Approximate values from a learned model for possibly hypothetical materials (not calculations).

Task: estimate the ML-DFT-r2SCAN result for a (14-50)-oriented surface of rhombohedral Y6TcO12 (R-3, rhombohedral) (from the bulk band edges).
Answer: E_vac − E_VBM 4.6 eV

Task: estimate the ML-DFT-r2SCAN result for the (10-1) surface of SnBi2Se3O8 (P2) (from the bulk band edges).
Answer: E_vac − E_VBM 5.8 eV

Q: What does ML-DFT-r2SCAN give for a (001)-oriented surface of orthorhombic RbF·H2O (Pmma, orthorhombic) (from the bulk band edges)?
A: The E_vac − E_VBM is 6.6 eV.

Q: What does ML-DFT-r2SCAN give for a (1-10)-oriented surface of triclinic Ca6Mg2Cr2MoO13 (P-1, triclinic) (from the bulk band edges)?
A: The E_vac − E_VBM is 2.9 eV.

Q: What does ML-DFT-r2SCAN give for a (10-12)-oriented surface of trigonal SrYAgF6 (P-31c, trigonal) (from the bulk band edges)?
A: The E_vac − E_VBM is 6.5 eV.

Task: estimate the ML-DFT-HSE06 result for a (01-12)-oriented surface of rhombohedral MnTa2F12 (R-3, rhombohedral) (from the bulk band edges).
Answer: E_vac − E_VBM 9.4 eV

Q: What does ML-DFT-r2SCAN give for the (010) surface of MgZn2W3O12 (P2/c) (from the bulk band edges)?
A: The E_vac − E_VBM is 7.4 eV.

Task: estimate the ML-DFT-HSE06 result for a (011)-oriented surface of triclinic Zr3(SeO4)4(O2)2 (P-1, triclinic) (from the bulk band edges).
Answer: E_vac − E_VBM 9.6 eV

Task: estimate the ML-DFT-HSE06 result for a (11-2)-oriented surface of monoclinic diphosphorus pentoxide (C2/m, monoclinic) (from the bulk band edges).
Answer: E_vac − E_VBM 11.0 eV

Task: estimate the ML-DFT-r2SCAN result for a (011)-oriented surface of triclinic SmYTe2O8 (P-1, triclinic) (from the bulk band edges) (remark: 4f levels left out).
Answer: E_vac − E_VBM 6.6 eV

Task: estimate the ML-DFT-HSE06 result for a (110)-oriented surface of monoclinic ZnSnSiO5 (C2/c, monoclinic) (from the bulk band edges).
Answer: E_vac − E_VBM 9.1 eV

Task: estimate the ML-DFT-HSE06 result for the (10-1) surface of WS2 (P-1) (from the bulk band edges).
Answer: E_vac − E_VBM 5.5 eV

Q: What does ML-DFT-r2SCAN give for a (10-10)-oriented surface of rhombohedral DyScSiTeSeS (R3, rhombohedral) (from the bulk band edges) (remark: 4f levels left out)?
A: The E_vac − E_VBM is 4.8 eV.

Task: estimate the ML-r²SCAN+rVV10 result for a (10-14)-oriented surface of rhombohedral dichromium triselenide (R-3c, rhombohedral) (from the bulk band edges).
Answer: E_vac − E_VBM 5.5 eV

Task: estimate the ML-DFT-HSE06 result for a (102)-oriented surface of monoclinic C7H6O2S5 (P2_1, monoclinic) (from the bulk band edges).
Answer: E_vac − E_VBM 5.9 eV

Q: What does ML-DFT-r2SCAN give for the (211) surface of BaNiF4 (I4/mcm) (from the bulk band edges)?
A: The E_vac − E_VBM is 6.4 eV.

Q: What does ML-DFT-HSE06 give for a (11-22)-oriented surface of hexagonal MnZn2Sn3F18 (P-6m2, hexagonal) (from the bulk band edges)?
A: The E_vac − E_VBM is 9.3 eV.

Task: estimate the ML-r²SCAN+U result for a (0001)-oriented surface of hexagonal Mg3NiAs2O9 (P6_3/mmc, hexagonal) (from the bulk band edges).
Answer: E_vac − E_VBM 6.4 eV

Task: estimate the ML-DFT-HSE06 result for the (11-20) surface of AgNbS3 (P31) (from the bulk band edges).
Answer: E_vac − E_VBM 6.3 eV

Task: estimate the ML-DFT-HSE06 result for a (001)-oriented surface of triclinic bismuth indate (P-1, triclinic) (from the bulk band edges).
Answer: E_vac − E_VBM 6.1 eV

Task: estimate the ML-DFT-HSE06 result for the (10-3) surface of In2Cr2O7 (C2/m) (from the bulk band edges).
Answer: E_vac − E_VBM 7.3 eV

Task: estimate the ML-DFT-r2SCAN result for a (011)-oriented surface of orthorhombic Tl2ZrF6 (Pmmn, orthorhombic) (from the bulk band edges).
Answer: E_vac − E_VBM 7.2 eV

Task: estimate the ML-DFT-r2SCAN result for the (010) surface of Sr2AsO3N (Pnma) (from the bulk band edges).
Answer: E_vac − E_VBM 5.4 eV

Task: estimate the ML-DFT-HSE06 result for the (010) surface of InY3N4 (Cm) (from the bulk band edges).
Answer: E_vac − E_VBM 4.0 eV

Q: What does ML-DFT-r2SCAN give for a (010)-oriented surface of orthorhombic BaSrSi (Pnma, orthorhombic) (from the bulk band edges)?
A: The E_vac − E_VBM is 2.5 eV.

Q: What does ML-DFT-r2SCAN give for a (23-1)-oriented surface of triclinic CuWNO6 (P1, triclinic) (from the bulk band edges)?
A: The E_vac − E_VBM is 6.6 eV.

Task: estimate the ML-DFT-HSE06 result for the (80-1) surface of BaSr7Zn4W4O24 (C2/m) (from the bulk band edges).
Answer: E_vac − E_VBM 7.0 eV

Q: What does ML-DFT-HSE06 give for the (110) surface of Zn2Ni3O8 (C2/m) (from the bulk band edges)?
A: The E_vac − E_VBM is 8.1 eV.

Task: estimate the ML-DFT-r2SCAN result for a (001)-oriented surface of monoclinic Zr2RhIrBi2 (Pm, monoclinic) (from the bulk band edges).
Answer: E_vac − E_VBM 4.1 eV

Task: estimate the ML-DFT-HSE06 result for a (100)-oriented surface of triclinic La5Y11O24 (P1, triclinic) (from the bulk band edges).
Answer: E_vac − E_VBM 5.3 eV

Task: estimate the ML-DFT-r2SCAN result for a (201)-oriented surface of tetragonal Sm2Be2TiO7 (P-42_1m, tetragonal) (from the bulk band edges) (remark: 4f levels left out).
Answer: E_vac − E_VBM 6.5 eV

Task: estimate the ML-DFT-r2SCAN result for a (100)-oriented surface of tetragonal SrDy2SnO5 (P4/mbm, tetragonal) (from the bulk band edges) (remark: 4f levels left out).
Answer: E_vac − E_VBM 3.7 eV